ML-r2SCAN+rVV10 gives melt-quenched amorphous AlZnHfInOx (Al:Zn:Hf:In = 41:25:22:12) (remark: a learned potential made the glass) an E-modulus of 127 GPa.
ML-r2SCAN gives trigonal Y7ZrIn35Mo5Ir8Pt8 (#156) a shear modulus G of 52 GPa.
ML-r2SCAN predicts that cubic silver iridium sulfide (AgIr5S8) (#216) has an estimated bandgap energy of 0.00 eV.
an ML model of a dielectric-dependent hybrid + spin-orbit coupling predicts that the junction between strontium zirconate and Ba0.5Ca0.5Hf0.75Ge0.25O3, coherently strained to (001)-oriented PbTiO3 (remark: this method failed a lab check) has an E_v(SrZrO3) - E_v(Ba0.5Ca0.5Hf0.75Ge0.25O3) of 0.00 eV.
ML-r2SCAN+D3 gives melt-quenched amorphous Ge–Sb–Se (39 at.% Ge, 29 at.% Sb and 32 at.% Se) (remark: a learned potential made the glass) a ΔE_f of -0.03 eV per atom.
ML-r2SCAN+rVV10 gives monoclinic K6H5F (#12) an electron band mass of 0.77 m0.
ML-r2SCAN on a learned potential's paths gives Mg vacancy diffusion in tetragonal bismuth magnesium oxide (Bi2MgO4) (#130) (ion charge: 2, path: the easiest) an E_mig of 1.99 eV.
ML-r2SCAN with HSE06 band edges predicts that the point defect V_Ge in monoclinic Zn2Ge2AsP3 (#5) (in the growth that favours it most) (remark: further charges may be stable) has a defect formation energy E^f for a mid-gap Fermi level of 1.70 eV.
ML-r2SCAN gives monoclinic SrHf(PO4)2 (#12) an ε_elec from r2SCAN of 2.82.
ML-HSE06 on a learned potential's paths predicts that Sr vacancy diffusion in orthorhombic strontium hafnium oxide (Sr2HfO4) (#64) (ion charge: 2, path: the easiest) has an E_mig of 1.25 eV.
ML-r2SCAN+rVV10 gives amorphous Ga24S62Te14 (remark: a learned potential made the glass) a material density of 3.48 g/cc.
ML-r2SCAN predicts that tetragonal Ba4Zn2Ni2IrC (#99) has an E_f of -0.16 eV per atom.
ML-r2SCAN+rVV10 predicts that CuMnAs (001) covered by Ca3SiO (100) (remark: this method failed a lab check) has a separation work of 1.73 J/m2.
ML-r2SCAN with HSE06 band edges gives InBi on BAs(110) (remark: this method failed a lab check) an n-SBH of 1.60 eV.
ML-r2SCAN predicts that melt-quenched amorphous SiInOx (Si:In = 73:27) (remark: a learned potential made the glass) has a zero-frequency dielectric constant of 6.20.
ML-r2SCAN+rVV10 gives melt-quenched amorphous Ge–As–Se (39 at.% Ge, 3 at.% As and 58 at.% Se) (remark: a learned potential made the glass) a material density of 4.48 g/cc.
ML-r2SCAN+rVV10 predicts that melt-quenched amorphous NaAlSiOx (Na:Al:Si = 52:40:8) (remark: a learned potential made the glass) has an energy of formation of -2.72 eV per atom.
ML-DD-RSH-CAM with spin-orbit coupling predicts that monoclinic sodium titanium oxide (Na2TiO3) (#15) has an estimated bandgap energy of 7.52 eV.
ML-r2SCAN gives a Gd3Si5/germanium (111) Schottky junction an energy per unit interface area of -0.25 J/m2.
ML-r2SCAN+rVV10 gives the (110) surface of tetragonal Be3SiAs2Te2 (#122) a VBM depth below vacuum of 5.41 eV.
ML-r2SCAN predicts that orthorhombic HgAlSbS (#24) has an ε_elec from r2SCAN of 10.0.
ML-r2SCAN predicts that a neutral Se vacancy in CsTm2Cu3Se5 (Cmcm) (Se-rich) has a formation enthalpy of 3.35 eV.
ML-r2SCAN gives monoclinic intermetallic Pd4Pt2Cu3 (#12) a bulk modulus of 195 GPa.
ML-HSE06 + spin-orbit coupling gives In0.3125Ga0.6875As0.4375Sb0.5625/Zn0.125Cd0.1875Mg0.6875Se on InP(001) (remark: this method failed a lab check) an E_c(Zn0.125Cd0.1875Mg0.6875Se) - E_c(In0.3125Ga0.6875As0.4375Sb0.5625) of 0.34 eV.